At the ML-HSE06 + SOC level, AlₓGa₁₋ₓSb (x = 0.5)/ZnS₁₋ₓSeₓ (x = 0.3125) (substrate: InP(110)) shows an estimated first layer's gap of 0.70 eV.

At the ML-r2SCAN level, cubic ZnMgRhTi (F-43m) shows an interband ε2 (1.5 eV) of 25.3.

According to ML-r2SCAN, Sr3Al2WO9 (P-3m1) has a mean longitudinal polar phonon of 77.3 meV.

At the ML-r2SCAN level, NiPd14Au (Amm2) shows an interband ε2 (3 eV) of 10.0.

At the ML-r2SCAN level, trigonal AuPdVMg (P-31m) shows a largest spin moment within a sphere of 2.10 μB.

At the ML-r2SCAN level, tetragonal Hf₃Sr₁₂CO₂₀ (I4/mcm) (at 300 K) shows a lattice thermal conductivity of 1.46 W/(m K).

According to ML-r²SCAN+rVV10, the orthorhombic Cu₃Al(100)/Ru₇Ga₃(0001) [P6₃mc] interface has a shortest distance across of 2.44 Å.

According to ML-r²SCAN+U and HSE06, monoclinic HfV₂Sr₃O₉ (C2) has a largest clamped film e31f of 1.64 C/m².